Surrogate-model predictions for possibly hypothetical materials (not simulated directly).

ML-r2SCAN+U run on Ag1 Cr1 S6 Sr2 (space group Fm-3m) finished: permittivity at 633 nm (ε2) = 4.0
ML-r²SCAN run on Pt2NbIr5B2 (space group P4/mbm) finished: permittivity at 633 nm (ε2) = 26.8
ML-r²SCAN run on C2 Ta1 (space group P6/mmm) finished: permittivity at 633 nm (ε2) = 13.3
ML-r²SCAN run on SrLa10Sn3As6 (space group I4mm) finished: permittivity at 633 nm (ε2) = 9.7